Task: estimate the ML-r²SCAN+rVV10 result for As2Ge8H20N4S2 in P2_1/c.
Answer: mean electron mass 0.70 electron masses